Neural-network predictions for real and hypothetical materials.

triclinic C₁₂H₁₀Cl₂P₂O₄Pd in P-1, #2 was studied in ML-r2SCAN + spin-orbit coupling, where its spin-splitting parameter α of the valence band equals 0.0000 eV Å.
A boron dopant on an oxygen site in spinel ZnSc₂O₄ was studied in ML-r2SCAN with HSE06 band edges (remark: further charges may be stable), where its (+/0) donor level below the conduction band equals 1.63 eV.
hexagonal V₄GeP₂Se in P-6m2, #187 was studied in ML-r2SCAN, where its Poisson ratio equals 0.201.
Within ML-r2SCAN, hexagonal YIrPb in P6₃mc, #186 is found to have a real part of the dielectric function at 633 nm of 6.4.
Within ML-r2SCAN, MgAu2ZnSn in P3m1 is found to have an interband ε2 at 1.25 eV of 20.7.
Within ML-r2SCAN, KBiMo2O8 in I-4 is found to have a largest longitudinal piezoelectric voltage constant of 53 mV m/N.
A palladium dopant on a silicon site in tetragonal silicon disulfide (SiS₂) in I-42d, #122 was studied in ML-r2SCAN, against HSE06's band edges, where its depth of the deepest CTL from the closest band edge equals 1.75 eV.
Within ML-r2SCAN with HSE06 band edges, a film of RhTe on AlGaAs₂(001) (remark: this method failed a lab check) is found to have a ΦBp of 0.65 eV.
Within ML-r2SCAN+rVV10, orthorhombic Sr₄Cu₂GeSb₃Pd₂ in Cmmm, #65 is found to have a speed of sound (transverse waves) of 2.20 km/s.
Sc2Cu in I4/mmm was studied in ML-r2SCAN, where its λ_dip (reflectance) equals 458 nm.
Within ML-r2SCAN+rVV10 shifted to the HSE06 gap, CoAl2Se4 in P-42m is found to have a direct-transition absorption onset at α = 1 × 10⁴ cm⁻¹ of 2.89 eV.
Within ML-r2SCAN, orthorhombic HoOsB₄ in Pbam, #55 is found to have an elastic constant C12 of 126 GPa.
Within ML-r2SCAN+U, triclinic Ni(HF₂)₃ in P-1, #2 is found to have a ratio of bulk to shear moduli (K/G) of 1.68.
Within ML-r2SCAN, orthorhombic YIrAl₁₁ in Pmmm, #47 is found to have an average interband dielectric loss factor ε″ over the 800–2500 nm band of 74.8.
triclinic Bi₂Te₅O₁₃ in P-1, #2 was studied in ML-r2SCAN+rVV10 shifted to the HSE06 gap, where its Abbe no. equals 20.7.
Within ML-r2SCAN, orthorhombic Ca₃Ga₂O₆ in Pmc2₁, #26 is found to have a lattice contribution to the static dielectric constant of 11.0.